orthorhombic RhPTe (space group Pbca), C replacing P, in the growth that favours it most by ML-r²SCAN with HSE06 band edges (remark: further charges may be stable) -> charge-state -1 formation energy (EF at the VB maximum) 3.85 eV
trigonal BaMg₂P₂ (space group P3̄m1), Co replacing Mg, in the growth that favours it most by ML-r²SCAN+rVV10 with HSE06 band edges (remark: further charges may be stable) -> charge-state -1 formation energy (EF at the VB maximum) 2.51 eV
orthorhombic Mg₂CdGeTe₂Se₂ (space group Fmm2), Mo replacing Ge, in the growth that favours it most by ML-r²SCAN+rVV10 with HSE06 band edges (remark: further charges may be stable) -> charge-state -1 formation energy (EF at the VB maximum) 3.52 eV
Ge(TeO3)2 (space group P21/c), N on O's site, in the growth that favours it most by ML-r²SCAN with HSE06 band edges (remark: further charges may be stable) -> charge-state -1 formation energy (EF at the VB maximum) 6.18 eV
triclinic Bi₄Nb₂O₁₁ (space group P1̄), H interstitial, in the growth that favours it most by ML-r²SCAN with HSE06 band edges (remark: further charges may be stable) -> charge-state -1 formation energy (EF at the VB maximum) 4.41 eV
GeSi7 (space group P-43m), Al on Ge's site, in the growth that favours it most by ML-r²SCAN with HSE06 band edges (remark: further charges may be stable) -> charge-state -1 formation energy (EF at the VB maximum) 1.24 eV
BaY2Si2O7F2 (space group P-1), Sm on Ba's site, in the growth that favours it most by ML-r²SCAN with HSE06 band edges (remark: further charges may be stable) -> charge-state -1 formation energy (EF at the VB maximum) 7.75 eV
orthorhombic BaSi₂ (barium disilicide) (space group Pnma), Al replacing Si, in the growth that favours it most by ML-r²SCAN with HSE06 band edges (remark: further charges may be stable) -> charge-state -1 formation energy (EF at the VB maximum) 1.56 eV